crystalline MoAlN2 deposited on HfO2, with 2 O/nm² at the interface | ML-r2SCAN (remark: a learned potential made the glass) | work per unit area to separate the interface without relaxation: 3.95 J m-2
Sn2IF3 (space group P4332) | ML-r2SCAN (remark: without LO-TO splitting) | maximum zone-center phonon frequency (no LO-TO splitting): 404 cm⁻¹
BaThSe3 (space group Pnma) | ML-r2SCAN | bulk modulus: 46.5 GPa
orthorhombic Mo2B3 (space group Cmcm, No. 63), boron vacancy diffusion, path: the easiest | ML-r²SCAN on a learned potential's paths | migration energy ΔEm: 1.01 eV
monoclinic Ti5ZrC5(20-1) surface (space group C2/m, No. 12) | ML-PBEsol | E_surf: 1.97 J m-2
orthorhombic PdSmH3(001) surface (space group Cmcm, No. 63) | ML-r2SCAN | vacuum work function: 3.51 eV
Ni2Ge/AlN(000-1) stack | ML-r²SCAN with HSE06 band edges (remark: this method failed a lab check) | n-type barrier height: 3.17 eV
rhombohedral Mn2LiBO4 (space group R3c, No. 161) | ML-r²SCAN+U | predicted electronic band gap: 2.63 eV